Machine-learning estimates, not calculations

* cubic C (space group Fd-3m, No. 227), substitutional N complexed with substitutional Te: ML-predicted HSE06 binding energy (energy released on pairing) for (N_C-Te_C)^+ formed from N_C^+ + Te_C^0 3.15 eV
* β-SiC, S substituting for C complexed with Zr substituting for Si: surrogate HSE06 binding energy (energy released on pairing) for Fermi energy at the valence band edge 0.39 eV
* Ge-I, substitutional C complexed with a N interstitial: surrogate HSE06 binding energy (energy released on pairing) for neutral defects 0.98 eV
* zircon (ZrSiO4), Ca substituting for Zr complexed with Sc substituting for Zr: ML-HSE06 binding energy (energy released on pairing) for neutral defects 0.57 eV
* cubic BN, S substituting for N complexed with a Mn interstitial: ML-predicted HSE06 binding energy (energy released on pairing) for Fermi energy at the valence band edge -2.44 eV
* molybdenite (MoS2) (space group P63/mmc, No. 194), Be interstitial complexed with a K interstitial: ML-HSE06 binding energy (energy released on pairing) for neutral defects 0.25 eV
* zinc blende InP (space group F-43m, No. 216), Y substituting for In complexed with a H interstitial: surrogate HSE06 binding energy (energy released on pairing) for (Y_In-H_i)^- formed from Y_In^0 + H_i^- 0.26 eV
* zinc blende CdTe, Sn substituting for Cd complexed with a Li interstitial: ML-HSE06 binding energy (energy released on pairing) for Fermi energy at mid-gap -0.11 eV
* alpha-Al2O3 (space group R-3c), Be on Al's site next to interstitial H: ML-HSE06 binding energy (energy released on pairing) for (Be_Al-H_i)^2- formed from Be_Al^- + H_i^- -0.3 eV
* monoclinic ordered Hf0.5Zr0.5O2 (space group Pc, No. 7), Be substituting for Hf complexed with Ga substituting for Hf, ordered alloy phase: surrogate HSE06 binding energy (energy released on pairing) for (Be_Hf-Ga_Hf)^3- formed from Be_Hf^2- + Ga_Hf^- 0.05 eV
* c-In2O3, Lu substituting for In complexed with an In monovacancy: estimated HSE06 binding energy (energy released on pairing) for Fermi level at the host's own trapped hole's level 0.27 eV
* monoclinic HfO2, K substituting for Hf complexed with P substituting for Hf: ML-predicted HSE06 binding energy (energy released on pairing) for (K_Hf-P_Hf)^+ formed from K_Hf^0 + P_Hf^+ 1.61 eV
* periclase (MgO), Nb substituting for Mg complexed with Y substituting for Mg: ML-HSE06 binding energy (energy released on pairing) for neutral defects 0.68 eV
* diamond cubic Si (space group Fd-3m), Ag on Si's site next to S on Si's site: ML-predicted HSE06 binding energy (energy released on pairing) for Fermi energy at the valence band edge 1.26 eV
* zinc blende GaAs, Ge substituting for Ga complexed with Sn substituting for Ga: ML-estimated HSE06 binding energy (energy released on pairing) for (Ge_Ga-Sn_Ga)^2+ formed from Ge_Ga^+ + Sn_Ga^+ -0.28 eV
* 2H-WS2 (space group P63/mmc), P on W's site next to Ta on W's site: surrogate HSE06 binding energy (energy released on pairing) for neutral defects 0.03 eV